an ML model of the study of adsorption in HSE06 (starting from r2SCAN's structures) gives the (001) monoclinic ZnTh9Se16 surface (space group Pc) an adsorption energy E_ads of CO calculated with the HSE06 hybrid functional of -0.88 eV. ML-r2SCAN with HSE06 band edges gives YRh2 on CdTe(001) (remark: this method failed a lab check) an electron Schottky barrier of 0.17 eV. ML-r2SCAN+rVV10 with HSE06 band edges predicts that hexagonal CdS(10-10) with an AsS2(100) overlayer has a valence band offset Ev(AsS2) − Ev(CdS) of 0.26 eV. ML-DFT (r2SCAN) predicts that rhombohedral Sc3Nb2C4 (space group R-3m) has a compression modulus of 157 GPa.